Estimates, from a fitted model

# ML-estimated hardness [HV]; ML-estimated highest phonon frequency [cm^-1]
Co1 Cr1 Ni1 Pt1 | 240 258
Ba0.8Ca0.2F2 | 160 337
Ho2Si2Ca | 521 298
CeMg0.6Cd2.4 (Fm-3m, cubic) | 200 197
PrMn2Ga2 | 420 242
Nb0.1Al3Sc0.9 | 200 338
LiYbMo2O8 | 555 959
BaCo3C | 638 621
Zr0.88Y0.12O1.926 | 1500 750
TiSi6Ni6 | 1200 475
Ge1.37As0.055Sb0.495Nb | 660 294
NdTa2 | 320 192
Ir1 Si1 Sm1 | 661 390
Pb1 S2 V1 (P63/mmc, hexagonal) | 220 383
Nb2 Zr1 | 310 231
Li1 Sb1 Sr1 Te3 | 130 261
cesium hexafluorophosphate | 110 845
Ba3Cu2O5 | 550 505
Hg0.95Cd0.05Pt2Se3 | 180 225
Hf3CN3 | 2400 757
Cu1 Hf5 Pt3 | 719 219
Ti0.85B2W0.15 | 2700 900
B6 Ga1 | 2500 1125
HoTl0.06In0.94Pt | 410 191